# Approximate values from a learned model for real and hypothetical materials (not simulated directly)

When a-SiO2/a-HfO2 (oxide layer: 75% Na + 25% Nb) is calculated with ML-DFT (r2SCAN) (remark: a learned potential made the glass; this method failed a lab check; the HfO2 is largely crystalline), the threshold voltage shift ΔV_th is -1.37 V.